crystal  symmetry  functional  resistivity ρ at 300 K [μΩ-cm]
Zr2ScNbPd9  P4mm  ML-DFT (r2SCAN)  13.6